Estimates for ideal, clean interfaces

[ML-r2SCAN+rVV10] ferroelectric orthorhombic HfO2 (110) covered by NiAs-type RhTe (10-10) (remark: this method failed a lab check: work of separation): ideal work of separation (W_sep) = 0.5 J m-2
[ML-r2SCAN+rVV10] orthorhombic YGe (010) covered by rhombohedral Ti2O3 (11-20): ideal work of separation (W_sep) = 1.5 J m-2
[ML-r2SCAN+rVV10] Fd-3m LaRu2(111) on P-3m1 La2O3(0001) (remark: this method failed a lab check: work of separation): ideal work of separation (W_sep) = 1.3 J m-2
[ML-r2SCAN+rVV10] hexagonal MnTe (0001) covered by orthorhombic CrB (010) (remark: this method failed a lab check: work of separation): ideal work of separation (W_sep) = 1.8 J m-2
[ML-r2SCAN+rVV10] cubic BaMoO3 (100) covered by cubic Fe (110): ideal work of separation (W_sep) = 2.8 J m-2
[ML-r2SCAN+rVV10] P63/mmc Ta2AlC(0001) on R-3c AlF3(0001) (remark: this method failed a lab check: work of separation): ideal work of separation (W_sep) = 1.4 J m-2
[ML-r2SCAN+rVV10] rhombohedral IrF3 (10-14) covered by cubic Cs2PtCl6 (110): ideal work of separation (W_sep) = 1 J m-2
[ML-r2SCAN+rVV10] monoclinic TaSb2 (10-1) covered by β-Ta2N (11-2-1): ideal work of separation (W_sep) = 2.2 J m-2
[ML-r2SCAN+rVV10] Cmcm TaB(001) on Pbcn AlTaO4(010) (remark: this method failed a lab check: work of separation): ideal work of separation (W_sep) = 2.4 J m-2
[ML-r2SCAN+rVV10] Pt (001)/MoSi2 (110) (molybdenum disilicide type) stack (remark: this method has passed no lab check, and failed one on pairs that react): separation work = 4.7 J m-2
[ML-r2SCAN+rVV10] tetragonal InGaAs2 (100) [zincblende (110)] covered by cubic FeRh (100) (remark: this method failed a lab check: work of separation): ideal work of separation (W_sep) = 2.3 J m-2
[ML-r2SCAN+rVV10] hexagonal Sr (10-11) covered by hexagonal PtSb (10-10): ideal work of separation (W_sep) = 1.9 J m-2
[ML-r2SCAN+rVV10] Pt (111)/V-terminated V3Si (001) (A15 type) stack (remark: this method has passed no lab check, and failed one on pairs that react): separation work = 5 J m-2
[ML-r2SCAN+rVV10] rhombohedral GeTe (11-20) covered by cubic NiMnSb (100) (remark: this method failed a lab check: work of separation): ideal work of separation (W_sep) = 1.9 J m-2
[ML-r2SCAN+rVV10] P63/mmc Ti3Al(0001) on P-3m1 CaMg2As2(0001) (remark: this method failed a lab check: work of separation): ideal work of separation (W_sep) = 1.5 J m-2
[ML-r2SCAN+rVV10] Pm-3m ScAl3(100) on Pm-3m ThRh3(100): ideal work of separation (W_sep) = 6.6 J m-2
[ML-r2SCAN+rVV10] spinel MgSc2S4 (100) covered by L12 NbIr3 (100) (remark: this method failed a lab check: work of separation): ideal work of separation (W_sep) = 2.3 J m-2
[ML-r2SCAN+rVV10] orthorhombic CoB (210) covered by bcc Li (110): ideal work of separation (W_sep) = 2.6 J m-2
[ML-r2SCAN+rVV10] hexagonal WSe2 (0001) covered by cubic V3Sb (111) (remark: this method failed a lab check: work of separation): ideal work of separation (W_sep) = 1.2 J m-2
[ML-r2SCAN+rVV10] Fm-3m LaBi(100) on P41212 Ti5Si4(101): ideal work of separation (W_sep) = 1.6 J m-2
[ML-r2SCAN+rVV10] Fm-3m TiN(100) on Fm-3m Pd(110): ideal work of separation (W_sep) = 2.6 J m-2
[ML-r2SCAN+rVV10] α-V3S (110) covered by bcc Mo (111): ideal work of separation (W_sep) = 4 J m-2
[ML-r2SCAN+rVV10] Cmce Ga(001) on P4/mmm TaRu(101): ideal work of separation (W_sep) = 3 J m-2
[ML-r2SCAN+rVV10] tetragonal AgInS2 (110) covered by half-Heusler LiZnP (110): ideal work of separation (W_sep) = 1.4 J m-2
[ML-r2SCAN+rVV10] rhombohedral NaErS2 (10-14) covered by cubic Cu3TaS4 (100): ideal work of separation (W_sep) = 0.8 J m-2
[ML-r2SCAN+rVV10] tetragonal Zr2Si (001) covered by B20 PdGa (100): ideal work of separation (W_sep) = 3.5 J m-2
[ML-r2SCAN+rVV10] F-43m GaSb(111)A on Pnma MgB4(100): ideal work of separation (W_sep) = 0.8 J m-2
[ML-r2SCAN+rVV10] cubic ZrC (100) covered by monoclinic Pd5B2 (100): ideal work of separation (W_sep) = 2.5 J m-2
[ML-r2SCAN+rVV10] tetragonal AgAuF4 (100) covered by cubic Ge (100): ideal work of separation (W_sep) = 2.3 J m-2
[ML-r2SCAN+rVV10] CaCu5-type ThIr5 (0001) covered by fcc Cu (111): ideal work of separation (W_sep) = 4.1 J m-2
[ML-r2SCAN+rVV10] Rh (001)/OsB2 (210) (ruthenium diboride type) stack (remark: this method has passed no lab check, and failed one on pairs that react): separation work = 4.3 J m-2
[ML-r2SCAN+rVV10] hexagonal Mg (0001) covered by TaN (10-11) (P-6m2): ideal work of separation (W_sep) = 2.6 J m-2